Estimates for ideal, clean interfaces

Compound, Theory, Remark, Work of separation [J/m^2]
P63/mmc Os(0001) on Pm-3m YAg(111), surrogate r2SCAN+rVV10, -, 3.42
CuMnAs(001) covered by Zn(0001), surrogate r2SCAN+rVV10, -, 2.47
TaB2(10-12) covered by Mg(10-10), surrogate r2SCAN+rVV10, -, 2.28
C2/m NbSb2(10-1) on P-3m1 Ag2F(10-10), surrogate r2SCAN+rVV10, -, 1.1
InBi(001) covered by TiSi(210), surrogate r2SCAN+rVV10, -, 0.91
ZnIn2Se4(001) covered by TiAlN2(001) [rock salt (100)], surrogate r2SCAN+rVV10, this method failed a lab check: work of separation, 1.73
NbAs(103) covered by MoSi2(101), surrogate r2SCAN+rVV10, -, 2.22
BeO(0001)A covered by Ta3AlC2(0001), surrogate r2SCAN+rVV10, this method failed a lab check: work of separation, 3.02
Pnma BaI2(100) on Immm Rb2PtS2(001), surrogate r2SCAN+rVV10, -, 0.33
Fm-3m HgPo(100) on R-3m PtCoO2(11-20), surrogate r2SCAN+rVV10, -, 1.7
Ca2Sn(001) covered by TaAs(103), surrogate r2SCAN+rVV10, this method failed a lab check: work of separation, 1.63
P21/c MoO2(10-1) on P63/mmc Tc(0001), surrogate r2SCAN+rVV10, -, 3.31
Cd(0001)–Al2O3(11−20) (corundum structure) interface, surrogate r2SCAN+rVV10, this method failed a lab check: a work of adhesion's change between two substrates, 0.52
P-3m1 SrMg2N2(10-11) on Cmcm InPO4(010), surrogate r2SCAN+rVV10, -, 1.34
MnPd(101) covered by NbB(001), surrogate r2SCAN+rVV10, -, 3.69
P-3m1 HfS2(0001) on P63/mmc Li3As(0001), surrogate r2SCAN+rVV10, -, 0.48